Estimates from a network trained on simulations for real and hypothetical materials:

Crystal & Space group & Method & Predicted band gap [eV] \\
\hline
iridium platinum antimonide IrPt3Sb8 & C222, orthorhombic & ML-hybrid DFT (HSE06) & 0.00 \\
K6Zr5As6Se8S18 & Cm & ML-hybrid DFT (HSE06) & 2.16 \\
CdCu2P4Si2 & P21, monoclinic & ML-GW (G0W0 from HSE06) & 1.32 \\
GeO7S26Zn32 & C2, monoclinic & ML-hybrid DFT (HSE06) & 1.73 \\
GaO8RbSe2 & C2/m, monoclinic & ML-hybrid DFT (HSE06) & 5.05 \\
magnesium palladium uranium oxide MgPdUO6 & P312, trigonal & ML-hybrid DFT (HSE06) & 2.93 \\
cadmium iridium sulfide CdIr2S4 & Fd-3m, cubic & ML-hybrid DFT (HSE06) & 2.14 \\
Cl4La3O4Sb & Pmm2, orthorhombic & an ML model of an optimally tuned hybrid with spin-orbit coupling & 5.30 \\
Hf2K3N6Na3Zn2 & R-3, rhombohedral & ML-hybrid DFT (HSE06) & 2.19 \\
aluminum vanadium oxide AlVO4 & I41/amd, tetragonal & ML-hybrid DFT (HSE06) & 4.14 \\
magnesium cadmium copper oxide MgCd9Cu2O12 & P312, trigonal & ML-hybrid DFT (HSE06) & 1.42 \\
In2N11Si2Y7 & P2/c, monoclinic & ML-hybrid DFT (HSE06) & 1.76 \\